Estimates from a network trained on simulations for possibly hypothetical materials (not calculations).

formula, space group, system, method, remark, (+1/0) CTL above the VBM [eV]
LaSc₂GaN₄, I-42m, Zr_Sc, ML-DD-RSH-CAM, further charges may be stable, 3.2